Estimates, from a fitted model

For each compound: ML-estimated atomic volume Ω [Å³ per atom]; ML-estimated Debye temperature [K]; ML-estimated linear thermal expansion coefficient [10⁻⁶/K]; ML-estimated formation enthalpy [eV/atom]; ML-estimated modulus of elasticity [GPa]
Ga$_4$ErPr$_2$ 23 275 13.4 -0.71 110
MnCl$_2$O$_8$ 14.1 286 34.7 -0.39 31
Sn$_2$SeO$_3$ 16.1 333 8.3 -1.53 120
Ag15As4Se16Cl3 24 140 18.9 -0.18 24
Mo$_2$Na 18.4 303 12.8 0.28 110
HfCu4As0.6Sb0.4S4 (P21) 18.1 265 10.4 -0.67 75
Au$_9$Sn$_4$ 19.2 154 20.0 -0.10 64
CSc$_2$Se 16.5 511 10.3 -1.44 190
TmAs4Ru2 17.7 328 10.2 -0.67 170
W$_4$Cr$_4$Li$_2$O$_{25}$ 13.8 318 14.1 -1.90 64
EuGeLi2Se5 24 207 14.7 -1.18 44
NCu$_2$As$_2$ (P-3m1) 15.6 255 11.7 0.13 79
ErP$_2$H$_4$NO$_7$ (P2$_1$/c) 10.5 395 16.5 -2.10 63
AsO 17.4 219 33.7 -1.04 27
AgZrKTe$_3$ 30 151 21.7 -0.90 35
ClEu$_2$P (R-3m) 29 226 21.4 -1.99 59
SrAsS$_2$F (P4/nmm) 22 254 19.7 -1.83 50
Re$_2$B 11.5 439 6.2 -0.23 450
CsH5Si6O6Br2 (P21/c) 17.9 243 24.0 -1.52 26
GaY$_3$Se$_5$O 23 261 12.5 -2.09 80
CoMg$_3$ 18.5 400 17.7 -0.01 79
Pd2Sn 16.4 215 16.9 -0.60 90
LaTi0.9Fe0.1Ge 23 280 11.5 -0.73 100
H3Si5SBrN2 18.0 307 16.4 -0.43 36
InNO3 13.1 279 22.6 -0.83 53
C10H5F5Fe0.96Ni0.04 11.5 272 27.3 -0.58 17
Ca$_{2.7}$Hg$_{0.3}$Co$_2$O$_6$ 12.0 386 11.4 -2.24 130
MgH$_3$NO$_5$ 10.0 383 26.0 -1.18 36
KMg3AlMo5O20 15.1 378 12.4 -2.39 70
SrH$_8$C$_{14}$N$_4$O$_4$F$_4$ 11.0 285 25.0 -0.56 20
CrK$_5$P$_2$O$_8$F$_2$ 15.1 384 21.9 -2.62 61
FeO8Rh3Zn2 10.9 435 7.0 -1.37 160